Estimated by a model fitted to DFT

* film of orthorhombic Co2Si(101) on tetragonal MoO2(100): ML-estimated r2SCAN+rVV10 ideal work of separation (W_sep) 1.94 J/m²
* film of A15 Nb3Au(100) on C15 HfMo2(110): ML-estimated r2SCAN+rVV10 ideal work of separation (W_sep) 4.64 J/m²
* P6/mmm MgB2(10-11) on F-43m TaRuSb(110): ML-estimated r2SCAN+rVV10 (remark: this method failed a lab check: work of separation) ideal work of separation (W_sep) 2.67 J/m²
* film of fcc Ag(110) on tetragonal AgAlS2(101): ML-estimated r2SCAN+rVV10 (remark: this method failed a lab check: work of separation) ideal work of separation (W_sep) 1.22 J/m²
* film of cubic Fe(110) on tetragonal K2PdCl4(111): ML-estimated r2SCAN+rVV10 (remark: this method failed a lab check: work of separation) ideal work of separation (W_sep) 1.18 J/m²
* film of cubic CaS(100) on tetragonal SrTiN2(001): ML-estimated r2SCAN+rVV10 ideal work of separation (W_sep) 1.31 J/m²
* Cmce Ga(001) on P6/mmm YB2(11-20): ML-estimated r2SCAN+rVV10 ideal work of separation (W_sep) 2.42 J/m²
* Pm-3n Nb3Pt(100) on Pm-3m ThRh3(100): ML-estimated r2SCAN+rVV10 ideal work of separation (W_sep) 5.64 J/m²
* film of tetragonal Nb4O5(101) on orthorhombic Y3Ge4(001): ML-estimated r2SCAN+rVV10 ideal work of separation (W_sep) 2.41 J/m²
* Fm-3m NdSe(100) on Pm-3m Ti3InN(100): ML-estimated r2SCAN+rVV10 ideal work of separation (W_sep) 2.11 J/m²
* TaN(10−11) (ε-TaN type)–CuPd(110) interface: ML-estimated r2SCAN+rVV10 (remark: this method has passed no lab check, and failed one on pairs that react) separation work 3.17 J/m²
* P6/mmm BaAg5(0001) on P63/mmc Zr(10-11): ML-estimated r2SCAN+rVV10 ideal work of separation (W_sep) 2.68 J/m²
* film of cubic PbS(111) on cubic NaBr(100): ML-estimated r2SCAN+rVV10 ideal work of separation (W_sep) 0.22 J/m²
* film of hexagonal Ti(0001) on tetragonal CuGaSe2(101): ML-estimated r2SCAN+rVV10 (remark: this method failed a lab check: work of separation) ideal work of separation (W_sep) 2.66 J/m²
* film of CsCl-type YbIn(111) on fcc Au(111): ML-estimated r2SCAN+rVV10 ideal work of separation (W_sep) 2.54 J/m²
* film of cubic BeS(111)A on orthorhombic CaH2(001): ML-estimated r2SCAN+rVV10 ideal work of separation (W_sep) 1.32 J/m²
* film of rock-salt NaH(100) on monoclinic ZrS3(001): ML-estimated r2SCAN+rVV10 ideal work of separation (W_sep) 0.32 J/m²
* P63/mmc Tc(0001) on P-421m BaS3(001): ML-estimated r2SCAN+rVV10 (remark: this method failed a lab check: work of separation) ideal work of separation (W_sep) 2.88 J/m²
* film of orthorhombic Sb2Se3(101) on cubic ZnSe(110): ML-estimated r2SCAN+rVV10 ideal work of separation (W_sep) 0.26 J/m²
* film of hexagonal Nb2GaC(0001) on tetragonal Ni2B(110): ML-estimated r2SCAN+rVV10 ideal work of separation (W_sep) 5.03 J/m²
* film of tetragonal Nb21S8(110) on hexagonal Nd(0001): ML-estimated r2SCAN+rVV10 ideal work of separation (W_sep) 2.82 J/m²
* film of hexagonal LaGa2(0001) on C40 TaGe2(0001): ML-estimated r2SCAN+rVV10 ideal work of separation (W_sep) 2.64 J/m²
* film of cubic Fe4N(100) on cubic LaRu2(110): ML-estimated r2SCAN+rVV10 ideal work of separation (W_sep) 4.42 J/m²
* film of cubic Yb(110) on trigonal Sm2O2Se(01-11): ML-estimated r2SCAN+rVV10 (remark: this method failed a lab check: work of separation) ideal work of separation (W_sep) 1.56 J/m²